Note: every value here is a machine-learned estimate of the named method's result; none was calculated or measured. Some random noise has been added.

If surrogate HSE06 is used for a vacancy of B next to Cl on As's site in cubic BAs (F-43m), the resulting E_bind for neutral defects (energy cost of separating the pair) is about 3.38 eV.
Within the surrogate HSE06 approximation, the complex binding energy (isolated defects minus complex) for neutral pair from neutral constituents for a Pd<sub>Zr</sub>-Ru<sub>i</sub> pair in monoclinic ZrO<sub>2</sub> takes the value about 5.07 eV.
With exchange and correlation described by surrogate r2SCAN, the separation energy per unit area (after relaxation, impurity kept on the side that minimizes the energy) for an interface holding H at a coverage of 1.57 ML between Ca (111) and Al-terminated Ti2AlC (0001) (remark: not checked against measurements) is 1.0 J m⁻².
Surrogate r2SCAN+rVV10 predicts the film-substrate work of separation (including relaxation, with the impurity remaining on the surface where it is more stable) for RhSi (001) covered first with N at a coverage of 0.27 ML and then with Cd (0001) (remark: this method has passed no lab check, and failed one on pairs that react) to be about 1.06 J m⁻².
The value we adopt for the surrogate HSE06 binding energy of the complex (positive if bound) for neutral defects of Cd on Al's site next to Cu on Al's site in rhombohedral LaAlO3 (R-3c) is about 0.44 eV.
The surrogate r2SCAN result for the segregation energy (energy change on moving the dopant from inside the semiconductor to its most stable interface site) of Mg on a host lattice site at the interface that Ge (100) forms with Mo (remark: an idealized interface) is -1.4 eV.
Property: interfacial work of separation; system: the Cu (001)/Mo2C (111) junction incorporating 12.2 atoms of Cl per square nanometre (remark: this method has passed no lab check, and failed one on pairs that react); surrogate r2SCAN+rVV10 value: about 1.8 J m⁻².
Applied to Ni2Si (210) coated with Au (111), with S at a coverage of 1/3 ML at the boundary (remark: this method has passed no lab check, and failed one on pairs that react), surrogate r2SCAN+rVV10 gives the work of separation (relaxed separated slabs minus the joined interface, per unit area, with the impurity on its preferred side) as about 1.43 J m⁻².
Our surrogate r2SCAN estimate of the relaxed work of separation (impurity left on the energetically preferred surface) for the Pt (001)/α-cristobalite-structured SiO2 (101) junction incorporating 11.4 F atoms per square nanometre (remark: not checked against measurements) is 0.21 J m⁻².
The short answer is that the surrogate r2SCAN relaxed interfacial work of separation for TiN (001) deposited over an amount of S equivalent to 0.44 ML on LaAlO3 (11-20) (remark: not checked against measurements) is about 0.3 J m⁻².
Evaluating the interfacial work of separation for the Pt (111)/corundum-structured Al2O3 (0001) stack with 0.62 ML of C between the layers (remark: not checked against measurements) with surrogate r2SCAN gives 0.6 J m⁻².
Our surrogate r2SCAN estimate of the segregation energy per atom (most stable interface position minus a position inside the semiconductor) for an interface between Si0.7Ge0.3O2 and Si (100) containing substitutional Be (remark: an idealized interface; a learned potential made the glass) is -1.7 eV.
Surrogate HSE06 binding energy (positive if they attract) (between neutral defects) for a Sb(Hf)-Ta(Si) pair in hafnium(IV) silicate (I41/amd): 1.0 eV.
Note that the surrogate r2SCAN+rVV10 work of separation (relaxed, with the impurity staying on whichever surface gives the lower energy) for the Tl (0001)/TiC (001) boundary decorated with C at 1.43 monolayer coverage (remark: this method has passed no lab check, and failed one on pairs that react) is 1.2 J m⁻².
Surrogate r2SCAN | a single Te atom replacing Si where NbNi3 meets Si (111) (remark: an idealized interface) | segregation energy (dopant energy at the best interface site minus that inside the semiconductor) | about -0.9 eV
Note on the 1NN complex of Sn on the Te sublattice with a single Na adatom in 1L-MoTe2: binding energy (cost of moving the two defects far apart, all species neutral) with surrogate HSE06 is 1.7 eV.
The surrogate HSE06 data give the pair binding energy (neutral defects, positive means attraction) for the (Sb_Ge + Sn_Si) complex in zincblende SiGe (an ordered alloy) as 0.56 eV.
For RuSi (110) coated with In (101), with 2.8e14 N atoms per square centimetre at the boundary (remark: this method has passed no lab check, and failed one on pairs that react), the relaxed adhesion energy (work per area to split the interface, minimized over which surface keeps the impurity) at the surrogate r2SCAN+rVV10 level of theory is 1.49 J m⁻².
